# Values estimated by a neural network for possibly hypothetical materials

With ML-r2SCAN with HSE06 band edges, we obtain for a Zn-on-Sb antisite in O7 Sb2 Zn2 (P-1, no. 2) (at the allowed chemical potentials that minimize its formation energy) (remark: further charges may be stable) a defect formation energy at mid-gap of 4.9 eV.